formula & space group & system & theory & remark & result \\
\hline
NiIrSe4 & P2_1/c, no. 14 & - & ML-r2SCAN & - & plasma frequency 1.61 eV \\
inverse spinel NiAl2O4 & Imma, no. 74 & (101) face, from the bulk band edges & ML-r²SCAN+U & - & ionization energy 4.74 eV \\
Ag3NiTe2 & I4_132, no. 214 & neutral Ag vacancy defect, Ag-rich limit & ML-r²SCAN+rVV10 & - & defect formation energy 0.12 eV \\
amorphous Ta0.8Si0.2O2.4 on GaAs & - & - & ML-r²SCAN with hybrid band edges & a learned potential made the glass; this method failed a lab check & electron barrier 1.24 eV \\
a-Si0.82B0.08Al0.06Mg0.04O1.89 & - & - & ML-r2SCAN & a learned potential made the glass & static dielectric constant 4.07 \\
amorphous Si80Ba14B6 oxide & - & - & ML-r²SCAN+rVV10 & a learned potential made the glass & formation energy -3.01 eV/atom \\
MgGa15Si16O48 & P31m, no. 157 & (10-10) face & ML-r2SCAN & - & surface energy 1.22 J/m2 \\
a-SiO2–W3Sc interface & - & - & ML-r2SCAN & a learned potential made the glass; this method failed a lab check & effective work function 3.58 eV \\